Q: What does ML-r²SCAN+rVV10 shifted to the HSE06 gap give for Br$_6$Mn$_5$S$_2$ in C2/m, no. 12?
A: The onset of direct absorption at 1 per μm is 4.0 eV.

Task: estimate the ML-r²SCAN shifted to the HSE06 gap result for La6Al2SnS14 in P3.
Answer: onset of direct absorption at 1 per μm 3.1 eV

Q: What does ML-r²SCAN+U shifted to the HSE06 gap give for CrO$_4$Rb$_3$ in Fmm2, no. 42?
A: The onset of direct absorption at 1 per μm is 2.9 eV.

Q: What does ML-r²SCAN+rVV10 shifted to the HSE06 gap give for Ge$_{34}$H$_{26}$S$_4$ in P$\bar{1}$, no. 2?
A: The onset of direct absorption at 1 per μm is 1.7 eV.

Task: estimate the ML-r²SCAN+rVV10 shifted to the HSE06 gap result for K$_4$P$_2$Zn in R$\bar{3}$m, no. 166.
Answer: onset of direct absorption at 1 per μm 2.4 eV

Task: estimate the ML-r²SCAN+rVV10 shifted to the HSE06 gap result for Cl$_3$H$_6$OPPb in Pm, no. 6.
Answer: onset of direct absorption at 1 per μm 4.0 eV

Task: estimate the ML-r²SCAN shifted to the HSE06 gap result for Li$_{12}$Se$_{12}$Sn$_3$Te$_6$Y$_4$ in Imm2, no. 44.
Answer: onset of direct absorption at 1 per μm 2.0 eV

Q: What does ML-r²SCAN shifted to the HSE06 gap give for BaO$_4$SiSr in P2$_1$2$_1$2$_1$, no. 19?
A: The onset of direct absorption at 1 per μm is 6.9 eV.

Task: estimate the ML-r²SCAN+U shifted to the HSE06 gap result for CoCrFO$_4$ in C2/c, no. 15.
Answer: onset of direct absorption at 1 per μm 2.8 eV

Task: estimate the ML-r²SCAN+U+rVV10 shifted to the HSE06 gap result for La$_2$NiMnO$_6$ (lanthanum nickel manganese oxide) in C2/m, no. 12.
Answer: onset of direct absorption at 1 per μm 3.3 eV

Q: What does ML-r²SCAN shifted to the HSE06 gap give for Dy2CoGe4O12 in P-1?
A: The onset of direct absorption at 1 per μm is 5.0 eV.

Task: estimate the ML-r²SCAN shifted to the HSE06 gap result for B$_2$BaCu$_3$O$_4$Pr$_3$S$_6$ in Cm, no. 8.
Answer: onset of direct absorption at 1 per μm 3.1 eV